Crystal, Space group, Method, Volume per atom [Å³/atom]
NaLi16Zn4Ge2N11, P-1, ML-DFT (r2SCAN), 9.53
Mg3Sn3Ga8, Immm, ML-DFT (r2SCAN), 20.6